{"compound": "melt-quenched amorphous Ga0.61Si0.24W0.15O1.845", "method": "ML-r2SCAN+rVV10", "remark": "a learned potential made the glass", "density [g/cm³]": 4.46}
{"compound": "melt-quenched amorphous In0.75Hf0.25O1.625", "method": "ML-r2SCAN+rVV10", "remark": "a learned potential made the glass", "density [g/cm³]": 7.56}
{"compound": "a-Ni68Si32", "method": "ML-r²SCAN", "remark": "a learned potential made the glass", "density [g/cm³]": 7.42}
{"compound": "melt-quenched amorphous Si0.65Ta0.28Y0.07O2.105", "method": "ML-r2SCAN+rVV10", "remark": "a learned potential made the glass", "density [g/cm³]": 3.98}
{"compound": "melt-quenched amorphous Ta0.7Si0.19Hf0.11O2.35", "method": "ML-r2SCAN+rVV10", "remark": "a learned potential made the glass", "density [g/cm³]": 6.66}
{"compound": "a-B18Fe72Ta10", "method": "ML-r²SCAN", "remark": "a learned potential made the glass", "density [g/cm³]": 8.89}
{"compound": "melt-quenched amorphous Al0.66Pb0.34O1.33", "method": "ML-r2SCAN+rVV10", "remark": "a learned potential made the glass", "density [g/cm³]": 5.35}
{"compound": "amorphous Pt49In22Zn16Ge13 oxide", "method": "ML-r2SCAN+rVV10", "remark": "a learned potential made the glass", "density [g/cm³]": 7.20}
{"compound": "amorphous Te66Al30Ta4 oxide", "method": "ML-r2SCAN+rVV10", "remark": "a learned potential made the glass", "density [g/cm³]": 5.03}
{"compound": "amorphous Sb62S28Te10", "method": "ML-r2SCAN+rVV10", "remark": "a learned potential made the glass", "density [g/cm³]": 5.30}
{"compound": "melt-quenched amorphous In0.41W0.25Mg0.22Zn0.12O1.705", "method": "ML-r2SCAN+rVV10", "remark": "a learned potential made the glass", "density [g/cm³]": 6.29}
{"compound": "melt-quenched amorphous B0.63Si0.22Hf0.15O1.685", "method": "ML-r2SCAN+rVV10", "remark": "a learned potential made the glass", "density [g/cm³]": 3.07}
{"compound": "amorphous Si91Zr9 oxynitride with 63% N", "method": "ML-r2SCAN+rVV10", "remark": "a learned potential made the glass", "density [g/cm³]": 3.11}
{"compound": "amorphous Pb68Au32 oxide", "method": "ML-r2SCAN+rVV10", "remark": "a learned potential made the glass", "density [g/cm³]": 8.25}
{"compound": "melt-quenched amorphous As27Ge9Se64", "method": "ML-r2SCAN+rVV10", "remark": "a learned potential made the glass", "density [g/cm³]": 4.30}
{"compound": "melt-quenched amorphous B57Co35W8", "method": "ML-r²SCAN", "remark": "a learned potential made the glass", "density [g/cm³]": 8.45}
{"compound": "amorphous 68.8SnO2–25.4SiO2–5.8Ga2O3 (mol%)", "method": "ML-r2SCAN+rVV10", "remark": "a learned potential made the glass", "density [g/cm³]": 5.37}
{"compound": "melt-quenched amorphous InLuAlOxNy (In:Lu:Al = 65:26:9, O:N = 61:39)", "method": "ML-r2SCAN+rVV10", "remark": "a learned potential made the glass", "density [g/cm³]": 7.38}
{"compound": "melt-quenched amorphous BHfOxNy (B:Hf = 89:11, O:N = 28:72)", "method": "ML-r2SCAN+rVV10", "remark": "a learned potential made the glass", "density [g/cm³]": 3.41}
{"compound": "a-Co88Hf7Ta5", "method": "ML-r²SCAN", "remark": "a learned potential made the glass", "density [g/cm³]": 10.25}
{"compound": "amorphous Pb37La26Nb20Ge17 oxide", "method": "ML-r2SCAN+rVV10", "remark": "a learned potential made the glass", "density [g/cm³]": 6.46}
{"compound": "melt-quenched amorphous Ge0.36Si0.24La0.21Sn0.19O1.895", "method": "ML-r2SCAN+rVV10", "remark": "a learned potential made the glass", "density [g/cm³]": 4.72}
{"compound": "amorphous P17Se68Te15", "method": "ML-r2SCAN+rVV10", "remark": "a learned potential made the glass", "density [g/cm³]": 4.25}
{"compound": "melt-quenched amorphous La0.54Zr0.26Hf0.2O1.73", "method": "ML-r2SCAN+rVV10", "remark": "a learned potential made the glass", "density [g/cm³]": 6.64}
{"compound": "melt-quenched amorphous O19S55Te11Zr15", "method": "ML-r2SCAN+rVV10", "remark": "a learned potential made the glass", "density [g/cm³]": 3.56}
{"compound": "a-Fe52Zr48", "method": "ML-r²SCAN", "remark": "a learned potential made the glass", "density [g/cm³]": 7.07}
{"compound": "amorphous Ge47Sb12Se22Te19", "method": "ML-r2SCAN+rVV10", "remark": "a learned potential made the glass", "density [g/cm³]": 5.28}
{"compound": "melt-quenched amorphous Hf0.5Lu0.29La0.21O1.75", "method": "ML-r2SCAN+rVV10", "remark": "a learned potential made the glass", "density [g/cm³]": 8.64}
{"compound": "melt-quenched amorphous In0.85La0.1Pb0.05O1.475", "method": "ML-r2SCAN+rVV10", "remark": "a learned potential made the glass", "density [g/cm³]": 6.88}
{"compound": "melt-quenched amorphous S25Se61Sr14", "method": "ML-r2SCAN+rVV10", "remark": "a learned potential made the glass", "density [g/cm³]": 3.94}
{"compound": "melt-quenched amorphous Nb0.76Si0.24O2.38", "method": "ML-r2SCAN+rVV10", "remark": "a learned potential made the glass", "density [g/cm³]": 3.67}
{"compound": "melt-quenched amorphous In0.37B0.35Zr0.28O1.64", "method": "ML-r2SCAN+rVV10", "remark": "a learned potential made the glass", "density [g/cm³]": 5.10}